Surrogate-model predictions

Crystal  Theory  Remark  Ideal work of separation (W_sep) [J/m2]
Pm-3m HfRu(110) on F-43m ErNiSb(110)  estimated r²SCAN+rVV10  this method failed a lab check: work of separation  3.3